These calculated values have been blurred a little, so none is exact.

What does approximate PBE0 give for the (0/+1) level relative to the valence band maximum of an O vacancy neighboring a Zr dopant on a Hf site in monoclinic hafnium dioxide? about 4.09 eV.
Question: For Bi on Si's site next to interstitial Cl in diamond cubic Si (Fd-3m) (remark: Bi_Si–Cl_i(+2) is lower with its parts further apart), what is the (0/+2) level relative to the valence band maximum in approximate HSE06? Answer: 0.7 eV.
The (+1/+2) level relative to the valence band maximum that approximate r²SCAN assigns to B on Si's site next to N on O's site in alpha-quartz SiO2 (P3221) (remark: B_Si–N_O(+2) has rearranged away from the named sites; the host may rearrange around B_Si–N_O(+2)) is about -0.73 eV.
Our approximate PBE0 estimate of the (0/+1) level relative to the valence band maximum for F on O's site next to Y on Hf's site in HfO2 (Pca21) is about 0.83 eV.
For a N vacancy neighboring an Al dopant on a Si site in β-trisilicon tetranitride, the approximate PBE0 (-1/0) level relative to the valence band maximum is about 4.03 eV.
Next is H in an interstitial position neighboring a Mo dopant on a W site in 2H-tungsten(IV) selenide, where approximate r²SCAN puts the (0/+1) level relative to the valence band maximum at 0.74 eV.
